# ML estimates for real and hypothetical materials

ML-r2SCAN gives AlCoC (I41/amd) a modulus of elasticity in tension of 244 GPa. ML-r2SCAN predicts that Co₃Ga₁₆Mg₃Zn (Amm2, No. 38) has a modulus of elasticity in tension of 99 GPa.